Machine-learning estimates, not calculations

Q: What does surrogate r2SCAN+rVV10 give for a monoclinic Ni3Sn4(100)/orthorhombic Ru2Si(001) stack?
A: The interfacial work of separation is 3.52 J/m².

Task: estimate the surrogate r2SCAN+rVV10 result for Ni(111) on YSi(111) (CrB structure) (remark: this method has passed no lab check, and failed one on pairs that react).
Answer: interfacial work of separation 3.37 J/m²

Q: What does surrogate r2SCAN+rVV10 give for a tetragonal Nb4N5(001)/fcc cobalt(100) stack?
A: The interfacial work of separation is 2.69 J/m².

Task: estimate the surrogate r2SCAN+rVV10 result for an orthorhombic cobalt monoboride (210)/tetragonal BaCu2O2(001) stack (remark: this method failed a lab check: work of separation).
Answer: interfacial work of separation 1.45 J/m²

Q: What does surrogate r2SCAN+rVV10 give for a hexagonal technetium(0001)/cubic Cu3Au(111) stack?
A: The interfacial work of separation is 4.24 J/m².

Task: estimate the surrogate r2SCAN+rVV10 result for iron(110)/yttrium phosphate (100) (zircon structure) (remark: this method failed a lab check: a work of adhesion's change between two substrates).
Answer: interfacial work of separation 1 J/m²

Q: What does surrogate r2SCAN+rVV10 give for Be(0001) on LaPO4(010) (monazite structure) (remark: this method failed a lab check: a work of adhesion's change between two substrates)?
A: The interfacial work of separation is 0.51 J/m².

Task: estimate the surrogate r2SCAN+rVV10 result for a hexagonal lithium peroxide (0001)/trigonal Rb2PtC2(10-10) stack.
Answer: interfacial work of separation 1.25 J/m²